Estimates from a network trained on simulations for known or invented materials (not first-principles results)

With ML-DFT (r2SCAN), we obtain for the (001) surface of Y2Pt3Si (space group Pm) a workfunction of 3.32 eV.